Machine-learning estimates, not calculations

## SiC (silicon carbide) (space group P63mc), diffusion of the As_C-V_C complex, 4H, charge state -2
surrogate HSE results
migration barrier: 3.37 eV